{"formula": "MgGe", "sg": "Pnma", "xc": "ML-r²SCAN", "interband contribution to ε2 at 0.75 eV": 18.6}
{"formula": "Au2PdSn", "sg": "#139", "xc": "ML-r²SCAN", "average interband ε₂ between 800 and 2500 nm": 28.0}